# Values estimated by a neural network for known or invented materials

tetragonal barium trisulfide in P$\bar{4}$2$_1$m, V$_{Ba}$ center, at the chemical potential limit most favorable to the defect by ML-r2SCAN+rVV10 with HSE06 band edges (remark: further charges may be stable) => ΔH$_f$ (E$_F$ = E$_{VBM}$ + E$_g$/2) 0.8 eV